These calculated values have been blurred a little, so none is exact.

Applied to a substitutional Mn impurity (Ga or In site) at the In₀.₂₅Ga₀.₇₅N/GaN(0001) interface (2.85×10¹⁴ cm⁻²) (remark: a nearly equal site gives another shift), approximate HSE06 hybrid DFT gives the change in the band discontinuities ΔE_v and ΔE_c (In₀.₂₅Ga₀.₇₅N minus GaN) as about 0.13 eV.
The approximate HSE06 hybrid DFT metastable (2-/3-) thermodynamic transition level below the conduction band edge for a Mg–Mg defect pair (Mg_{Ti}–Mg_{Ti}) in rutile TiO₂ (remark: sensitive to the host's soft mode) is about 3.50 eV.
The approximate HSE06 hybrid DFT result for the complex binding energy for Si_{As}[-] + V_{B}[-] ⇌ (Si_{As}-V_{B})[2-] (energy cost of separating the pair) of a Si–vacancy defect pair (Si_{As}–V_{B}) in cubic BAs is 0.13 eV.
Density functional theory with approximate r2SCAN meta-GGA puts the site energy when replacing indium in the interior of InP, with the main interface site taken as zero for Sn in place of Al or In at the interface of In0.5Al0.5As on InP(001) (1.43×10¹⁴ per cm²) at about 0.19 eV.
In approximate HSE06 hybrid DFT, the complex binding energy for E_F at the VBM (energy cost of separating the pair) associated with a Ge–N defect pair (Ge_{Si}–Nᵢ) in Si is about 0.23 eV.
Entry for a substitutional Sc impurity (Al or Ga site) at the AlAs/GaAs(001) interface (0.78×10¹⁴ cm⁻²): approximate r2SCAN meta-GGA segregation energy E_seg from the GaAs interior = about -0.1 eV.
Entry for AlGaN₂ (0001̄) contacted by ScGa (remark: this method failed its lab check): approximate r2SCAN with HSE06 band edges n-type Schottky barrier = about 1.7 eV.
The approximate HSE06 hybrid DFT functional places the segregation energy E_seg from the Si₀.₅Ge₀.₅ interior for Sn substituting for Ge or Si at the Si₀.₅Ge₀.₅/Si(110) heterointerface (1.19×10¹⁴ cm⁻²) (remark: the alloy is an ordered stand-in) at about -0.04 eV.
Result for Ag on Zn's site next to Ga on Zn's site in wurtzite ZnO (P63mc), approximate HSE06 hybrid DFT level, complex binding energy for neutral defects (energy cost of separating the pair): about 1.94 eV.
Evaluating the complex binding energy for neutral defects (energy cost of separating the pair) for a vacancy of Al next to interstitial H in theta-Al2O3 (C2/m) with approximate HSE06 hybrid DFT gives 6.28 eV.
The short answer is that the approximate HSE06 + SOC VBO (In₀.₆₈₇₅Al₀.₃₁₂₅P relative to InP₀.₈₁₂₅Sb₀.₁₈₇₅) for In0.6875Al0.3125P/InP0.8125Sb0.1875 on InP(001) is about -0.39 eV.
As for the HfS₂/TeO₂ vdW heterojunction (remark: this method failed a lab check: barrier for holes), the VBO (TeO₂ relative to HfS₂) with approximate r2SCAN+rVV10 with HSE06 band edges comes out at 0.0 eV.
